# A fitted model's guesses for real and hypothetical materials (not simulated directly)

With ML-r2SCAN meta-GGA, we obtain for Ca4Mg5ZrMn5In (space group P3m1, no. 156) an absorption cross section per particle volume (C_abs/V) for a small sphere immersed in water, 400 to 700 nm of 24.8 μm²/μm³.

With ML-r2SCAN + spin-orbit coupling, we obtain for MgMoB14 (space group Imma, no. 74) a conduction band spin splitting parameter αc of 0.0000 eV Å.